ML-r2SCAN meta-GGA gives La4Y2Cu8Ge9Sb3Rh4 (space group P-4m2) an estimated band gap of 0.00 eV.
an ML model of a learned potential predicts that melt-quenched amorphous As40Sb15Si11Te34 has a density of 5.10 g/cm³.
ML-r²SCAN+rVV10 predicts that Y3PtN (space group R-3c) has an energy of formation of -1.32 eV per atom.
ML-r²SCAN with HSE06 band edges gives the TaCr2–Si(110) interface, with Ag segregation (remark: this method failed a lab check) an electron barrier of 0.50 eV.
ML-r2SCAN meta-GGA gives Ir2SiO6 (space group P222) an estimated band gap of 0.00 eV.
ML-r2SCAN meta-GGA gives a neutral vacancy on the Ge sublattice in MgPt5Ge (space group P4/mmm) (Ge-rich limit) a defect formation energy of 3.26 eV.
an ML model of a dielectric-dependent hybrid + SOC predicts that the YScO3/CaSnO3 heterojunction on Ba0.5Sr0.5HfO3(001) (remark: this method failed a lab check) has a hole barrier from the first layer into the second of 0.81 eV.
ML-r2SCAN meta-GGA predicts that Zr3Sc on a-SiO2 (remark: a learned potential made the glass) has a unrelaxed work of separation of 3.39 J/m².
ML-r2SCAN meta-GGA gives the (011) surface of AgAlF5 (space group Immm) an ionization potential of 8.99 eV.
ML-r2SCAN meta-GGA gives a dilute Si impurity in W a heat of solution from its element of 0.53 eV.
ML-r²SCAN+rVV10 with HSE06 band edges gives body-centered cubic Na(110)/hexagonal SrCuAs(0001) (remark: this method failed a lab check) an electron barrier of 0.65 eV.
ML-r²SCAN+U gives Ca3P2Si3O12 (space group Ia-3d) an energy of formation of -2.95 eV per atom.